Approximate values: calculated results with some random noise added.

Approximate HSE06+SOC | an AlₓGa₁₋ₓP (x = 0.9375)/GaAs₁₋ₓPₓ (x = 0.9375) heterostructure on a (001) GaAs₀.₀₆₂₅P₀.₉₃₇₅ substrate | conduction band discontinuity ΔEc (positive if higher in GaAs₀.₀₆₂₅P₀.₉₃₇₅) | 0.7 eV
Method: approximate HSE06+SOC; property: conduction band discontinuity ΔEc (positive if higher in GaN); structure: an AlₓGa₁₋ₓN (x = 0.5625)/GaN heterostructure on a (0001) GaN substrate; value: -0.66 eV.
Note that the approximate HSE06+SOC conduction band discontinuity ΔEc (positive if higher in In₀.₇₅Ga₀.₂₅As₀.₈₁₂₅P₀.₁₈₇₅) for In0.6875Ga0.3125As/In0.75Ga0.25As0.8125P0.1875 on InP(001) is about 0.30 eV.
The approximate HSE06+SOC conduction band discontinuity ΔEc (positive if higher in InAs) for an In₀.₁₈₇₅Al₀.₈₁₂₅As₀.₁₈₇₅Sb₀.₈₁₂₅/InAs heterostructure on a (001) GaSb substrate is -1.60 eV.
Method: approximate HSE06+SOC; property: conduction band discontinuity ΔEc (positive if higher in Zn₀.₁₂₅Cd₀.₈₇₅S₀.₄₃₇₅Te₀.₅₆₂₅); structure: a MgS₁₋ₓTeₓ (x = 0.4375)/Zn₀.₁₂₅Cd₀.₈₇₅S₀.₄₃₇₅Te₀.₅₆₂₅ heterostructure on a (001) ZnTe substrate; value: -1.02 eV.
When a Si₁₋ₓGeₓ (x = 0.125)/Si₁₋ₓSnₓ (x = 0.03125) heterostructure on a (001) Si substrate is treated with approximate HSE06+SOC, the conduction band discontinuity ΔEc (positive if higher in Si₀.₉₆₈₇₅Sn₀.₀₃₁₂₅) is -0.1 eV.
Next is an Al₀.₀₆₂₅Ga₀.₉₃₇₅As₀.₂₅Sb₀.₇₅/AlAs₁₋ₓSbₓ (x = 0.1875) heterostructure on a (001) InP substrate, where approximate HSE06+SOC puts the conduction band discontinuity ΔEc (positive if higher in AlAs₀.₈₁₂₅Sb₀.₁₈₇₅) at about -0.18 eV.
With the approximate dielectric-dependent hybrid+SOC functional, the conduction band discontinuity ΔEc (positive if higher in LaIn₀.₂₅Y₀.₇₅O₃) for a SrZrO₃/LaInₓY₁₋ₓO₃ (x = 0.25) heterostructure on a (001) LaIn₀.₂₅Y₀.₇₅O₃ substrate (remark: this method failed a lab check: barrier for electrons) works out to about 0.63 eV.
For Al0.5Ga0.5P0.8125Sb0.1875/GaAs on GaAs(110), the approximate HSE06+SOC conduction band discontinuity ΔEc (positive if higher in GaAs) is -0.03 eV.
The approximate dielectric-dependent hybrid+SOC number for the conduction band discontinuity ΔEc (positive if higher in β-Al₀.₇₅Ga₁.₂₅O₃) of β-Al1.25Ga0.75O3/β-Al0.75Ga1.25O3 on β-Al0.75Ga1.25O3(001) is about -0.45 eV.
Approximate HSE06+SOC conduction band discontinuity ΔEc (positive if higher in ZnTe) for a Zn₀.₆₂₅Cd₀.₃₇₅S₀.₁₈₇₅Te₀.₈₁₂₅/ZnTe heterostructure on a (001) GaSb substrate: about 0.37 eV.
For reference, the approximate HSE06+SOC conduction band discontinuity ΔEc (positive if higher in AlAs₀.₅₆₂₅Sb₀.₄₃₇₅) for a GaAs₁₋ₓSbₓ (x = 0.75)/AlAs₁₋ₓSbₓ (x = 0.4375) heterostructure on a (001) InP substrate is 0.18 eV.
With approximate HSE06+SOC, the conduction band discontinuity ΔEc (positive if higher in CdTe) for a HgₓMg₁₋ₓTe (x = 0.6875)/CdTe heterostructure on a (001) CdTe substrate is 0.55 eV.
In the case of In0.1875Al0.8125As0.125Sb0.875/InAs on InAs(001), the conduction band discontinuity ΔEc (positive if higher in InAs) from approximate HSE06+SOC is -1.33 eV.
